# Learned estimates of DFT results for possibly hypothetical materials (not calculations)

At the ML-r2SCAN+rVV10 shifted to the HSE06 gap level, LiTlBr4 (P-4) shows an efficiency of an ideal solar cell 0.5 μm thick by direct absorption of 9 %.

According to ML-DFT (r2SCAN), Ti4SiPt2Sb (P-6m2) has a least unscreened plasma energy over polarisations of 1.8 eV.

At the ML-r2SCAN shifted to the HSE06 gap level, Na6La3CeScBiS12 (R-3m) shows a refractive index at 589 nm (along c) of 2.1.

At the ML-DFT (r2SCAN) level, Ti6In3Cu11O2 (P-43m) shows a formation energy with spin-orbit coupling of -0.5 eV/atom.